Estimates, from a fitted model

Columns: ML-estimated Young's modulus [gigapascals]; ML-estimated enthalpy of formation [eV per atom]; ML-estimated compression modulus [GPa]; ML-estimated Debye temperature [K]; ML-estimated highest phonon frequency [cm⁻¹]
LaGd2AsO7, 149 -3.24 130 385 810
Co0.7Fe0.3Sn, 170 -0.10 120 329 270
Pr8I9C4O7, 43.2 -2.20 36 176 1100
Mg4As3, 69 -0.72 51 324 320
Fe0.98Ba0.02, 185 0.04 140 428 320
B2SnW5, 347 -0.13 290 368 570
TaTiNbNiC5N, 381 -0.48 280 633 930
Fe3.79Ge0.21N0.95, 154 -0.07 160 347 610
Al0.8Co6.32W0.8624Nb0.0176, 264 -0.09 210 455 310
AlCrCo2Ni3Sn, 173 -0.24 170 360 340
Ti0.85Rh0.15C0.91, 403 -0.84 240 813 730
MgMoH, 160 -0.06 110 446 910
Fe3.14Ge0.86N0.86, 190 -0.12 180 386 590
Nb0.99Co2.01, 293 -0.17 230 459 360
cubic HfTiWC3 [Fm-3m], 483 -0.76 290 617 710
W7Co6, 327 -0.03 300 371 310
Ti0.65Ta0.1067Nb0.0033V0.24C, 471 -0.86 260 815 730
Fe3.81Ge0.19N0.95, 145 -0.06 160 336 620
NaLaGeS4, 43.1 -1.46 33 242 420
Ni4Sn5Sb7, 109 -0.21 80 252 220